Machine-learning estimates (not first-principles results)

| formula | symmetry | case | functional | remark | result |
|---|---|---|---|---|---|
| Nb-ended NbB2(0001)–Rh(111) interface | - | - | ML-r²SCAN+rVV10 | this method failed a lab check | reversible work per unit area to separate the interface into two free surfaces 6.2 J m-2 |
| C9H11BO4 | P-1 | - | ML-r²SCAN+rVV10 | - | electron band mass 5 m0 |
| GaHf2O4 | R-3m | O vacancy diffusion, path: the easiest | ML-r²SCAN on a learned potential's paths | - | migration energy ΔE_m 1.3 eV |
| ScGa/Si(001), with interfacial B | - | - | ML-r²SCAN with HSE06 band edges | this method failed a lab check | Schottky barrier to the conduction band 0.2 eV |
| Fe4Ru3Ga | P6_3cm | - | ML-DFT-r2SCAN | - | plasma energy 2.8 eV |
| FeCrAl2 | Fm-3m | - | ML-r²SCAN, quasi-harmonic to first order | - | r²SCAN orientation-averaged coefficient of linear thermal expansion at room temperature 11 ppm/K |
| MgLi2In | I4/mmm | (101) surface | ML-DFT-r2SCAN | - | surface energy σ 0.7 J m-2 |
| KGdP2O7·2H2O | P2_1/c | - | ML-DFT-r2SCAN | - | electron band mass 30 m0 |
| C31H24N9O | P1 | - | ML-DFT-HSE06 | - | predicted E_gap 1.6 eV |
| amorphous Ag28Se22Si50 | - | - | ML-r²SCAN+rVV10 | a learned potential made the glass | formation energy 0.1 eV per atom |
| NaCl-type TmP | - | - | ML-PBEsol + SOC | - | room-temperature resistivity 24 μΩ cm |
| NaTa0.75Sb0.25O3/YScO3 (substrate: PbTiO3(001)) | - | - | an ML model of a dielectric-dependent hybrid + SOC | this method failed a lab check | conduction band offset of YScO3 with respect to NaTa0.75Sb0.25O3 2.5 eV |
| hexagonal Pt2B(0001)/hexagonal WS2(0001) interface | - | - | ML-r²SCAN+rVV10 with HSE06 band edges | this method failed a lab check | Schottky barrier to the conduction band 0.8 eV |
| bilayer Cr3Te4 | - | - | ML-r²SCAN+rVV10 | this method failed a lab check | energy per unit area required to separate the layers 0.39 J m-2 |
| Y8GeP3Se4 | R-3m | - | ML-DFT-r2SCAN | - | room-temperature resistivity 21 μΩ cm |
| Co3MnO8 | P63mc | at 300 K | ML-r²SCAN+U | - | isotope-pure lattice thermal conductivity (LTC) 40 W/(m K) |